Properties predicted by machine learning for possibly hypothetical materials (not first-principles results)

compound  symmetry  case  theory  result
Ba1 Ni2 P2(103)  I4/mmm, No. 139  -  ML-DFT-r2SCAN  r²SCAN adsorption energy of NH₃ -0.83 eV
Cu2 Ga13 La2 Ni12(0001)  P-3m1, No. 164  -  ML-DFT-r2SCAN  adsorption energy E_ads of Cl at the r2SCAN level -2.29 eV
Mg2 Mn1 S8 Ta2(101)  C2/c, No. 15  -  an ML model of the study of adsorption in HSE06+D4 (starting from r²SCAN's structures)  OH adsorption energy (HSE06+D4) -0.11 eV
Ni2Sb3  R-3c  (10-14) surface  ML-BEEF-vdW, on RPBE's structures  BEEF-vdW-computed energy of adsorption for OH 0.29 eV
MoTiRe  Imma  (101) surface  ML-DFT-r2SCAN  adsorption energy E_ads of F at the r2SCAN level -2.45 eV
LaY3As3Pt17Au4  Pbam  (010) surface  ML-RPBE  H adsorption energy (RPBE) -0.38 eV
Ga1 Ni3 Ti2(10-12)  P6₃/mmc, No. 194  -  an ML model of the study of adsorption in HSE06+D4 (starting from r²SCAN's structures)  ΔE_ads of N (HSE06-D4) -1.97 eV
La1 Ni2 Zn5(101)  Immm, No. 71  -  an ML model of the study of adsorption in HSE06 (starting from r²SCAN's structures)  adsorption energy E_ads of F at the HSE06 level -1.75 eV
Ag2 Cu1 Pt3(0001)  P-3m1, No. 164  -  an ML model of the study of adsorption in HSE06 (starting from r²SCAN's structures)  adsorption energy E_ads of Cl at the HSE06 level -0.26 eV
Bi3 Pt4 Sb5(001)  Pm, No. 6  -  an ML model of the study of adsorption in HSE06 (starting from r²SCAN's structures)  energy of adsorption of CO from the Heyd–Scuseria–Ernzerhof (HSE06) functional -0.58 eV
LiSnVO4  Imma  (101) surface  ML-RPBE  C adsorption energy (RPBE) 3.80 eV
Hf3 N1 Zr2(013)  Immm, No. 71  -  an ML model of the study of adsorption in HSE06 (starting from r²SCAN's structures)  adsorption energy E_ads of H at the HSE06 level -1.33 eV
Co1 N2(210)  Pa-3, No. 205  -  ML-RPBE  RPBE-calculated adsorption energy E_ads for CO -1.09 eV
Ti2Zn2In  I4mm  (112) surface  ML-RPBE  H adsorption energy (RPBE) -0.69 eV
Ho2NiGe3  Fmmm  (113) surface  an ML model of the study of adsorption in HSE06 (starting from r²SCAN's structures)  adsorption energy E_ads of H at the HSE06 level -0.44 eV
Ag1 Mg1 O4 P1(010)  Cmcm, No. 63  -  ML-DFT-r2SCAN  r²SCAN adsorption energy of CO -0.61 eV